Machine-learning estimates, not calculations

Compound  Method  Remark  Ideal work of separation [J/m²]
Ag2O3 (010) [Fdd2] deposited on GaN (11-20) [P63mc]  ML-r2SCAN+rVV10  -  2.73
Ti2AlN (0001) [P63/mmc] deposited on Ti (10-11) [P63/mmc]  ML-r2SCAN+rVV10  -  4.6
TiIr3 (100) [Pm-3m] deposited on Sn (101) [I41/amd]  ML-r2SCAN+rVV10  -  3.55
CuTe (001) [Pmmn] deposited on ZnSb (010) [Pbca]  ML-r2SCAN+rVV10  this method failed a lab check: work of separation  0.25
LiTl (110) [Pm-3m] deposited on Nb3B4 (001) [Immm]  ML-r2SCAN+rVV10  -  2.3
GdNbO4 (010) [C2/c] deposited on Rb2HgO2 (110) [I4/mmm]  ML-r2SCAN+rVV10  -  0.64
B6As (0001) [R-3m] deposited on 6H SiC (0001)A  ML-r2SCAN+rVV10  -  3.91
NdHg (100) [Pm-3m] deposited on LaRu2 (100) [Fd-3m]  ML-r2SCAN+rVV10  -  3.51
PdCu3 (100) [Pm-3m] deposited on Ca3Ti2O7 (110) [Cmc21]  ML-r2SCAN+rVV10  this method failed a lab check: work of separation  1.06
P63/mmc Nb4AlC3(0001) on C2/c ZnSiO3(100)  ML-r2SCAN+rVV10  this method failed a lab check: work of separation  2.42
Zr (0001) [P63/mmc] deposited on NaCl (100) [Fm-3m]  ML-r2SCAN+rVV10  this method failed a lab check: work of separation  0.48
LaRh (010) [Cmcm] deposited on RhTe (10-11) [P63/mmc]  ML-r2SCAN+rVV10  -  2.18
NbN (100) [Fm-3m] deposited on MoB2 (10-14) [R-3m]  ML-r2SCAN+rVV10  -  2.8
Co2AlSi2 (11-20) [P-3m1] deposited on Tb (10-11) [P63/mmc]  ML-r2SCAN+rVV10  -  3.13
Ni (001) bonded to bismite-structured Bi2O3 (010)  ML-r2SCAN+rVV10  this method failed a lab check: a work of adhesion's change between two substrates  1.34
MgAl2Se4 (0001) [R-3m] deposited on SrIn2O4 (100) [Pnma]  ML-r2SCAN+rVV10  -  0.29
VN (100) [Fm-3m] deposited on YNiSb (100) [F-43m]  ML-r2SCAN+rVV10  this method failed a lab check: work of separation  1.82
AgGaS2 (101) [I-42d] deposited on BaCu2O2 (101) [I41/amd]  ML-r2SCAN+rVV10  -  1.52
P63/mmc K3P(0001) on Fm-3m Mg2Sn(111)  ML-r2SCAN+rVV10  -  0.72
La2O2S (0001) [P-3m1] deposited on Rb2TeCl6 (111) [Fm-3m]  ML-r2SCAN+rVV10  -  0.48
ZrO2 (101) [P42/nmc] deposited on IrF3 (10-14) [R-3c]  ML-r2SCAN+rVV10  -  2.53
Zr3Ge (100) [P42/n] deposited on Cu6Sn5 (001) [C2/c]  ML-r2SCAN+rVV10  -  3.04
Ni3Si (111) [Pm-3m] deposited on BiI3 (01-12) [R-3]  ML-r2SCAN+rVV10  this method failed a lab check: work of separation  1.22
Co2Al9 (001) [P21/c] deposited on BaO (100) [Fm-3m]  ML-r2SCAN+rVV10  this method failed a lab check: work of separation  1.4
P-421m AgYTe2(001) on F-43m BN(100)  ML-r2SCAN+rVV10  -  0.83
TaIr3 (110) [Pm-3m] deposited on LaRh2 (110) [Fd-3m]  ML-r2SCAN+rVV10  -  5.09
NiSb (0001) [P63/mmc] deposited on Hf5Si3 (0001) [P63/mcm]  ML-r2SCAN+rVV10  -  4.1
Er (0001) [P63/mmc] deposited on Mo (110) [Im-3m]  ML-r2SCAN+rVV10  -  3.63
MoSi2 (001) [I4/mmm] deposited on PdS (110) [P42/m]  ML-r2SCAN+rVV10  this method failed a lab check: work of separation  1.84
GaSb (110) [F-43m] deposited on WSe2 (0001) [P63/mmc]  ML-r2SCAN+rVV10  -  0.24
LuS (100) [Fm-3m] deposited on Pd7Se4 (100) [P21212]  ML-r2SCAN+rVV10  -  2.61
TaNi2 (001) [I4/mmm] deposited on BiTi8O7 (010) [Cmmm]  ML-r2SCAN+rVV10  -  2.89